Compound & Symmetry & Theory & Im ε_inter at ħω = 1.5 eV \\
\hline
Ga2AlZn8 & Immm & ML-r2SCAN meta-GGA & 47.7 \\
Ti8C5O3 & R-3m & ML-r2SCAN meta-GGA & 9.1 \\
monoclinic Mg14Ga2Ni3Sb12 & #15 & ML-r2SCAN meta-GGA & 11.6 \\
orthorhombic Al3Ni5 & #65 & ML-r2SCAN meta-GGA & 27.3 \\
monoclinic Ba2Ag3Sn2 & #12 & ML-r2SCAN meta-GGA & 18.7 \\
cubic RbIn2 & #221 & ML-r2SCAN meta-GGA & 22.4 \\
rhombohedral Mg2Ir3Sb & #166 & ML-r2SCAN meta-GGA & 30.0 \\
tetragonal Sc5CuAg4 & #123 & ML-r2SCAN meta-GGA & 6.13 \\
rhombohedral ZnIn3 & #166 & ML-r2SCAN meta-GGA & 33.5 \\
Sr3Gd4MgNi4O16 & I4mm & ML-r²SCAN+U & 3.66 \\
monoclinic Hf4Mg6Zr6CuSi & #6 & ML-r2SCAN meta-GGA & 30.9 \\
tetragonal Sc2CrAuC & #123 & ML-r2SCAN meta-GGA & 16.0 \\